Q: What does ML-r2SCAN+rVV10 with HSE06 band edges give for a L10 MnPt (001) contact on cubic Cu3NbSe4 (110) (remark: this method failed a lab check)?
A: The n-SBH is 0.80 eV.

Task: estimate the ML-r2SCAN+rVV10 with HSE06 band edges result for Cmcm TaB(111) on Fm-3m CdF2(111), fit 2 (remark: this method failed a lab check).
Answer: n-SBH 0.30 eV